Values estimated by a neural network for possibly hypothetical materials (not calculations).

MgCo2Ga (P4/mmm, #123) by ML-r2SCAN meta-GGA → width of the hyperbolic region 0.000 eV
TaNbNiP (Pmc21) by ML-r2SCAN meta-GGA → width of the hyperbolic region 0.000 eV